Estimated by a model fitted to DFT

According to ML-predicted HSE, C on O's site next to interstitial Be in monoclinic HfO2 (space group P21/c) has an association energy for Fermi level at the host's own trapped hole's level (positive = bound) of -2.15 eV.